Estimated by a model fitted to DFT

## PtAl(100)/CaO(100)
estimated r2SCAN+rVV10 results
remark: this method failed a lab check: work of separation
ideal work of separation: 1.6 J/m²

## P42/mnm V8N(100) on Fm-3m Rb2Te(110)
estimated r2SCAN+rVV10 results
remark: this method failed a lab check: work of separation
ideal work of separation: 1.1 J/m²